Values estimated by a neural network for materials that may not exist (not calculations)

ML-HSE06 run on MnSiN2 (space group Pna21, no. 33), (1 1 1)-oriented surface, from the bulk band edges finished: ionization potential = 5.4 eV
ML-r²SCAN+rVV10 run on Ba2BiAlS5 (space group Cmc21, no. 36), (1 3 0)-oriented surface, from the bulk band edges finished: ionization potential = 5.2 eV
ML-HSE06 run on ZnGaAlTe4 (space group I-4, no. 82), (1 0 1)-oriented surface, from the bulk band edges finished: ionization potential = 5.8 eV
ML-HSE06 run on BeSnAs2 (space group Pna21, no. 33), (0 0 1)-oriented surface, from the bulk band edges finished: ionization potential = 5.1 eV
ML-HSE06 run on Ga2ZrF6 (space group P-3m1), (01-12) surface, from the bulk band edges finished: ionization potential = 5.5 eV
ML-HSE06 run on CaAlO(SbO3) (space group Ccc2, no. 37), (1 1 0)-oriented surface, from the bulk band edges finished: ionization potential = 6.3 eV
ML-r2SCAN run on BaCaTa2Si3O13 (space group Aea2, no. 41), (1 0 0)-oriented surface, from the bulk band edges finished: ionization potential = 7.7 eV
ML-r²SCAN+U run on LaCrO4Cl (space group C2/m, no. 12), (0 1 0)-oriented surface, from the bulk band edges finished: ionization potential = 7.8 eV
ML-r2SCAN run on Ca3MoO6 (space group R-3), (01-12) surface, from the bulk band edges finished: ionization potential = 5.1 eV
ML-r²SCAN+U run on MgCrP2O7 (space group P21/c, no. 14), (0 1 1)-oriented surface, from the bulk band edges finished: ionization potential = 5.0 eV
ML-HSE06 run on Ba2YAlS5 (space group Cmc21, no. 36), (1 3 0)-oriented surface, from the bulk band edges finished: ionization potential = 5.7 eV
ML-HSE06 run on SiSnO4 (space group Cmmm, no. 65), (1 0 0)-oriented surface, from the bulk band edges finished: ionization potential = 9.0 eV
ML-r²SCAN+rVV10 run on Li2FeW2O8 (space group P-1, no. 2), (1 1 2)-oriented surface, from the bulk band edges finished: ionization potential = 5.6 eV
ML-r2SCAN run on chalcopyrite MgGeP2, (1 1 0)-oriented surface, from the bulk band edges finished: ionization potential = 5.5 eV
ML-HSE06 run on Ga2GeO5 (space group Cmce), (001) surface, from the bulk band edges finished: ionization potential = 8.7 eV
ML-HSE06 run on MgVN2 (space group P63/mmc, no. 194), (11-24)-oriented surface, from the bulk band edges finished: ionization potential = 4.3 eV
ML-r²SCAN+U run on CsNiO2F (space group Ama2, no. 40), (3 2 0)-oriented surface, from the bulk band edges finished: ionization potential = 5.0 eV
ML-r²SCAN+rVV10 run on Sr2SiSe2S2 (space group Ama2, no. 40), (0 1 0)-oriented surface, from the bulk band edges finished: ionization potential = 4.4 eV
ML-HSE06 run on BAlAs2 (space group P-4m2), (112) surface, from the bulk band edges finished: ionization potential = 5.3 eV
ML-r²SCAN+rVV10 run on MoTeSe (space group P63mc, no. 186), (11-20)-oriented surface, from the bulk band edges finished: ionization potential = 5.0 eV
ML-r²SCAN+rVV10 run on BaGa2O4 (space group C2/m), (001) surface, from the bulk band edges finished: ionization potential = 6.3 eV
ML-HSE06 run on Ti7GeV16O56 (space group R-3, no. 148), (11-20)-oriented surface, from the bulk band edges finished: ionization potential = 10.0 eV
ML-HSE06 run on Mg2CdZnSe4 (space group I-42m, no. 121), (0 0 1)-oriented surface, from the bulk band edges finished: ionization potential = 6.8 eV
ML-HSE06 run on Ag2GeO3 (space group Cmc21, no. 36), (1 1 0)-oriented surface, from the bulk band edges finished: ionization potential = 6.9 eV